Ni3Os/a-HfO2 was studied in ML-DFT-r2SCAN (remark: a learned potential made the glass; this method failed a lab check), where its gate electrode EWF equals 4.30 eV. Within ML-DFT-r2SCAN, Ir3Ru/a-Al2O3, with 4.5 O/nm² at the interface (remark: a learned potential made the glass; this method failed a lab check) is found to have a gate electrode EWF of 5.77 eV. Within ML-DFT-r2SCAN, RuTi/a-Al2O3, with 4.5 O/nm² at the interface (remark: a learned potential made the glass; this method failed a lab check) is found to have a gate electrode EWF of 4.27 eV. Within ML-DFT-r2SCAN, Fe3Ti/a-ZrO2 (remark: a learned potential made the glass; this method failed a lab check) is found to have a gate electrode EWF of 4.00 eV. Within ML-DFT-r2SCAN, Re3Sr/a-HfSiO4 (remark: a learned potential made the glass; this method failed a lab check) is found to have a gate electrode EWF of 3.64 eV. Within ML-DFT-r2SCAN, crystalline AlV/a-ZrO2 (remark: a learned potential made the glass; this method failed a lab check) is found to have a gate electrode EWF of 3.74 eV. V on amorphous SiO2 was studied in ML-DFT-r2SCAN (remark: a learned potential made the glass; this method failed a lab check), where its gate electrode EWF equals 3.92 eV. Within ML-DFT-r2SCAN, crystalline NbTiN2/a-HfO2, with 2 O/nm² at the interface (remark: a learned potential made the glass; this method failed a lab check) is found to have a gate electrode EWF of 4.41 eV. Within ML-DFT-r2SCAN, Ti3Ru/a-SiO2 (remark: a learned potential made the glass; this method failed a lab check) is found to have a gate electrode EWF of 3.75 eV. Within ML-DFT-r2SCAN, crystalline AuMo on amorphous ZrO2 (remark: a learned potential made the glass; this method failed a lab check) is found to have a gate electrode EWF of 4.29 eV. crystalline Zr3HfN4/a-Al2O3, with 2 O/nm² at the interface was studied in ML-DFT-r2SCAN (remark: a learned potential made the glass; this method failed a lab check), where its gate electrode EWF equals 3.76 eV. Fe3Rh/a-Al2O3 was studied in ML-DFT-r2SCAN (remark: a learned potential made the glass; this method failed a lab check), where its gate electrode EWF equals 4.52 eV. VNi on amorphous HfO2 was studied in ML-DFT-r2SCAN (remark: a learned potential made the glass; this method failed a lab check), where its gate electrode EWF equals 4.00 eV. Within ML-DFT-r2SCAN, crystalline Mo3Be/a-Al2O3, with 7 O/nm² at the interface (remark: a learned potential made the glass; this method failed a lab check) is found to have a gate electrode EWF of 4.84 eV. crystalline IrTiC2 on amorphous HfO2 with 2 O/nm² between them was studied in ML-DFT-r2SCAN (remark: a learned potential made the glass; this method failed a lab check), where its gate electrode EWF equals 4.49 eV. Within ML-DFT-r2SCAN, crystalline Zr3Tl/a-ZrO2 (remark: a learned potential made the glass; this method failed a lab check) is found to have a gate electrode EWF of 3.60 eV.